At the ML-r2SCAN+rVV10 level, orthorhombic Ru$_{5}$Si$_{3}$ (010)/perovskite gadolinium scandate (110) (remark: this method failed a lab check) shows an ideal work of separation (W$_{sep}$) of 1.89 J m⁻².

At the ML-r2SCAN+rVV10 level, the ML tin monosulfide/magnesium (10$\bar{1}$0) interface shows a work of adhesion W$_{adh}$ for rigid separation of 0.66 J m⁻².

At the ML-DFT-r2SCAN level, CsNaZn3O4 (Cm) shows a bulk modulus K of 86 GPa.

At the ML-r2SCAN and HSE06 level, La$_{2}$TiO$_{5}$ (No. 14) shows a static dielectric constant κ of 16.3.

At the ML-r2SCAN+U level, a ZnVAs$_{2}$O$_{7}$(010) slab (No. 14) (from the bulk band edges) shows an ionization energy of 6.22 eV.

At the ML-DFT-r2SCAN level, Sc$_{3}$CSeF (No. 11) shows an ω$_{p}$ of 2.22 eV.

According to ML-PBEsol+U, CsCu$_{2}$Sn$_{2}$F$_{9}$ (No. 2) (remark: without LO-TO splitting) has a highest optical phonon frequency at Γ of 518 cm-1.

At the ML-r2SCAN+rVV10 level, AgInF$_{6}$ (No. 148) shows an E$_{f}$ of -1.99 eV/atom.